These calculated values have been blurred a little, so none is exact

With approximate HSE06, we obtain for a Mg_Hf substitution next to tungsten at a hafnium site in HfZrO4 [Pc] (an ordered alloy) a transition level above valence band (0/-1) of 3.22 eV.
Calculations on a vacancy left by a missing N atom paired with the C_Ga substitutional defect at nearest-neighbour distance in wurtzite GaN [P63mc] with approximate HSE06 (remark: C_Ga–v_N can rearrange into a lower defect) yield a binding energy (positive if they attract) (C_Ga(+1) + v_N(0) → C_Ga–v_N(+1)) of 1.92 eV.
Calculations on the nearest-neighbour configuration of one Se atom in place of a host P atom and a vacant In site in zinc-blende InP with approximate HSE06 (remark: Se_P–v_In can rearrange into a lower defect; v_In can rearrange into a lower defect) yield a binding energy (positive if they attract) (Se_P(+1) + v_In(-1) → Se_P–v_In(0)) of 0.61 eV.
With approximate r2SCAN, we obtain for vacancy-mediated Ga_Mo (V_Mo partner) in bcc Mo a kinetic barrier to long-range diffusion (in all three dimensions) of 2.09 eV.
With approximate HSE06, we obtain for an oxygen vacancy beside a zinc atom occupying an aluminum site in corundum (Al2O3) a E(+2/+1) − E_VBM of -0.1 eV.
With approximate HSE06, we obtain for Nb on Zr's site next to interstitial O in monoclinic ZrO2 (remark: Nb_Zr–O_i(+1) is lower with its parts further apart) a E(+2/+1) − E_VBM of 0.87 eV.
Calculations on a vacant Zn site next to a vacancy on the Zn site in zinc-blende ZnS with approximate HSE06 (remark: v_Zn–v_Zn can rearrange into a lower defect) yield a (-2/-3) level measured from the valence band maximum of 1.79 eV.
With approximate HSE06, we obtain for a single O vacancy immediately neighbouring the N-on-O substitution in tetragonal GeO2 a defect-pair binding energy for N_O(0) + v_O(+2) → N_O–v_O(+2) of 0.22 eV.
With approximate HSE06, we obtain for O-site S with an adjacent O vacancy with charge +2 in HfO2 [Pca21] (polar orthorhombic) a long-range migration barrier (along [0 0 1]) of 1.44 eV.
Calculations on a nearest-neighbor pair of an Y_Ti substitution and an aluminum atom occupying a titanium site in anatase TiO2 with approximate HSE06 (remark: the host may rearrange around Al_Ti–Y_Ti(+1); a lower state of Al_Ti–Y_Ti(+1) may be missing; the host may rearrange around Y_Ti(+1)) yield a binding energy of the complex formed via Al_Ti(0) + Y_Ti(+1) → Al_Ti–Y_Ti(+1) of 1.19 eV.
Calculations on a vacancy on the Mo sublattice adjacent to Cl at a site normally held by S in bulk 2H-MoS2 with approximate HSE06 yield a 0/-1 ionization level above the VBM of 0.48 eV.
Calculations on Ga on As's site next to interstitial Li in zinc-blende GaAs [F-43m] with approximate HSE06 yield a transition level above valence band (0/-1) of 0.79 eV.